Neither calculated nor measured, every value below is a machine-learned model's estimate of what the named method would find. Some random noise has been added.

The ML-r²SCAN number for the best-site segregation energy of the Hf3Ge2 (U3Si2 type)/Ge(110) interface with C at a site normally held by Ge (remark: an idealized interface) is -2.1 eV.
In this work, the binding energy (positive if they attract) (between neutral defects) for a pair made of a Ni interstitial and a Ti interstitial in rutile germanium oxide (P4$_2$/mnm) at the ML-HSE level is about 0.5 eV.
In the case of the dopant-decorated vacancy Mg3TeV in diamond cubic silicon (Fd-3m) (remark: all defects neutral), the cumulative binding energy from ML-HSE is 7.49 eV.
For reference, the ML-r²SCAN interfacial work of separation (both surfaces relaxed, impurity retained by the one that binds it more strongly) for the Mo(110)/Ru-terminated RuSi(111) interface after the addition of O at 6.8 atoms per nm² (remark: not checked against measurements) is 1.9 J/m2.
Within ML-HSE, the binding energy of the complex for neutral pair from neutral constituents (> 0 is attractive) for Sr on Ge's site next to Ti on Ge's site in diamond-cubic Ge (Fd-3m) comes to about 2.2 eV.
In the case of an interface between Rh2Ge (Co2Si type) and SiGe(001) containing the Cl_i defect (remark: an idealized interface), the energy of segregation (dopant at the optimal interface site minus dopant in the semiconductor) from ML-r²SCAN is about -2.56 eV.
The relaxed work of adhesion for the NiAl(110)/VSi-terminated V3Si(001) interface with F at 9.9 atoms per nm² (remark: this method has passed no lab check, and failed one on pairs that react), according to ML-r2SCAN+rVV10, is 0.76 J/m2.
Property: dopant segregation energy; system: interstitial vanadium at the buried interface of Hf5Ge3-covered Si(001) (remark: an idealized interface); ML-r²SCAN value: -2.33 eV.
The predicted binding energy Eb (neutral pair from neutral constituents, isolated defects minus complex) for the Au_W–Cr_i center in 2H-tungsten(IV) selenide (P6_3/mmc, #194), using ML-HSE, is 2.8 eV.
For Cu(111)/MgF2(100) with O at 1/2 monolayer coverage between film and substrate (remark: not checked against measurements), ML-r²SCAN gives the film-substrate work of separation (including relaxation, with the impurity remaining on the surface where it is more stable) as about 0.63 J/m2.
